Approximate values: calculated results with some random noise added.

With approximate r²SCAN+rVV10 with HSE06 band edges, the p-type barrier height for I4/mmm WSi2(110) on P63/mmc Na3As(0001) (remark: this method failed a lab check: a barrier's change between two metals on one substrate) is 1.36 eV.
Estimated (0/-1) level relative to the valence band maximum for the oxygen vacancy paired with a magnesium atom occupying a zirconium lattice site in m-zirconium dioxide (approximate PBE0): 4.99 eV.
Checked the approximate PBE0 (+4/+2) level's depth below the conduction band minimum for a silicon atom occupying a zinc lattice site paired with a silicon atom occupying a zinc lattice site in zinc(II) oxide (ZnO) (remark: Si_Zn–Si_Zn(+4) may not be converged; at or just beyond a band edge in HSE06) and got about 0.65 eV.
For interstitial gallium diffusion in α-quartz silicon dioxide (P3₂21, 3+ charge state), approximate DFT (r2SCAN) gives the ΔE_m ([0 0 1] direction) as 0.13 eV.
We report the approximate hybrid DFT (HSE06) (+3/+2) level relative to the valence band maximum for a copper interstitial in m-hafnia as 0.5 eV.
With approximate hybrid DFT (HSE06), the association energy (neutral pair from neutral constituents, positive if bound) for Al on Zn's site next to Cl on Te's site in ZnTe (F-43m) (remark: the host may rearrange around Al_Zn–Cl_Te(0); Al_Zn–Cl_Te can rearrange into a lower defect) is about 1.23 eV.
Modelling Be_Al, Be_Ga or Be_In at the In₀.₅Al₀.₅P/In₀.₅Ga₀.₅P(001) interface (2D concentration of 1.55×10¹⁴ atoms per cm²) with approximate DFT (r2SCAN), one finds that the partition energy in In₀.₅Al₀.₅P relative to In₀.₅Ga₀.₅P is 0.2 eV.
If you need the valence band offset E_v(ZrO₂) − E_v(GaN) for t-ZrO₂(100) on top of cubic GaN(110), approximate r²SCAN+rVV10 with HSE06 band edges gives -0.9 eV.
Here the association energy (Ga_Si⁰ + Mg_Si⁰ -> (Ga_Si-Mg_Si)⁰, positive if bound) for Ga on Si's site next to Mg on Si's site in α-quartz SiO2 (P3221) (remark: the host may rearrange around Mg_Si(0)) is given by approximate PBE0 as about 2.28 eV.
As for a HfS₃/GaS heterobilayer, the conduction band offset E_c(HfS₃) − E_c(GaS) with approximate r²SCAN+rVV10 with HSE06 band edges comes out at about -1.22 eV.
